Values estimated by a neural network for possibly hypothetical materials

Within ML-r²SCAN+rVV10, Ca<sub>2</sub>HgSe<sub>3</sub> (Pnma) is found to have a predicted lowest direct bandgap of 1.42 eV.
Na2H4TeO6 (C2/m) was studied in ML-r²SCAN+rVV10 shifted to the HSE06 gap, where its predicted E<sub>onset</sub> − E<sub>g</sub> equals 0.448 eV.